Machine-learning estimates, not calculations

MgO2H2(0001) [P-3m1]/GaN(0001)A [P63mc] was studied in estimated r2SCAN+rVV10, where its ideal work of separation (W_sep) equals 0.7 J m⁻².
RbLuS2(10-14) [R-3m]/KBiS2(10-14) [R-3m] was studied in estimated r2SCAN+rVV10, where its ideal work of separation (W_sep) equals 0.9 J m⁻².
the BaO-ended BaTiO3(001)/La(001) interface was studied in estimated r2SCAN+rVV10 (remark: this method failed a lab check: a work of adhesion's change between two substrates), where its separation work equals 1 J m⁻².
RbI(100) [Fm-3m]/BN(0001) [P63/mmc] was studied in estimated r2SCAN+rVV10, where its ideal work of separation (W_sep) equals 0.2 J m⁻².
Co(111) [Fm-3m]/CuI(110) [F-43m] was studied in estimated r2SCAN+rVV10 (remark: this method failed a lab check: work of separation), where its ideal work of separation (W_sep) equals 1.2 J m⁻².
Within estimated r2SCAN+rVV10, Im-3m Cr(111) on P63/mmc Co(10-10) is found to have an ideal work of separation (W_sep) of 4.4 J m⁻².
Within estimated r2SCAN+rVV10, ZrS2(0001) [P-3m1]/Bi2Se3(0001) [R-3m] is found to have an ideal work of separation (W_sep) of 0.2 J m⁻².
Ru5Si3(010) [Pbam]/NiB(111) [Cmcm] was studied in estimated r2SCAN+rVV10, where its ideal work of separation (W_sep) equals 3.5 J m⁻².
Within estimated r2SCAN+rVV10, TaTe2(20-1) [C2/m]/TiIr3(111) [Pm-3m] is found to have an ideal work of separation (W_sep) of 1.7 J m⁻².
Within estimated r2SCAN+rVV10, PdGa(100) [P213]/NaRhO2(10-14) [R-3m] (remark: this method failed a lab check: work of separation) is found to have an ideal work of separation (W_sep) of 1.5 J m⁻².
TaC(100) [Fm-3m]/Bi2Te2Se(0001) [R-3m] was studied in estimated r2SCAN+rVV10 (remark: this method failed a lab check: work of separation), where its ideal work of separation (W_sep) equals 0.7 J m⁻².
TmAu(110) [Pm-3m]/Ca2Ta2O7(110) [Fd-3m] was studied in estimated r2SCAN+rVV10 (remark: this method failed a lab check: work of separation), where its ideal work of separation (W_sep) equals 1.4 J m⁻².